rhombohedral Mg6Bi3As (No. 148), temp. 300 K / ML-r2SCAN meta-GGA / κL (isotopically pure) 1.31 W/mK
rhombohedral Y6WO12 (No. 148), temp. 300 K / ML-r2SCAN meta-GGA / κL (isotopically pure) 4.7 W/mK
orthorhombic AgZn3InS5 (No. 20) / ML-r2SCAN+rVV10 / isotope-pure κph at room temperature, averaged over directions (BTE, r2SCAN) 3.3 W/mK
tetragonal ZnInGaSe4 (No. 82), temp. 300 K / ML-r2SCAN meta-GGA / κL (isotopically pure) 6.4 W/mK
hexagonal Sr4LiCeMg2Cd2As7 (No. 194), temperature: 300 / ML-r2SCAN+rVV10 / isotope-pure κph at room temperature, averaged over directions (BTE, r2SCAN) 3.05 W/mK
CsNiGaF6 (I4/mmm), at 300 K / ML-r2SCAN+U / κL (isotopically pure) 1.97 W/mK
trigonal Ba5Ta4O15 (No. 164), temp. 300 K / ML-r2SCAN meta-GGA / κL (isotopically pure) 3.4 W/mK
rhombohedral Ba2CaHf3B6O18 (No. 148), temp. 300 K / ML-r2SCAN meta-GGA / κL (isotopically pure) 2.48 W/mK
monoclinic Cu2NiGeO4 (No. 12), temperature: 300 / ML-r2SCAN meta-GGA / isotope-pure κph at room temperature, averaged over directions (BTE, r2SCAN) 30.6 W/mK
Mg5OS4 (I-4m2) / ML-r2SCAN meta-GGA / isotope-pure κph at room temperature, averaged over directions (BTE, r2SCAN) 13.2 W/mK
triclinic Cu8Mn7FeO16 (No. 2), temp. 300 K / ML-r2SCAN+U / κL (isotopically pure) 11.0 W/mK
rhombohedral Ta2Fe3AlSb (No. 160), temperature: 300 / ML-r2SCAN meta-GGA / isotope-pure κph at room temperature, averaged over directions (BTE, r2SCAN) 15.9 W/mK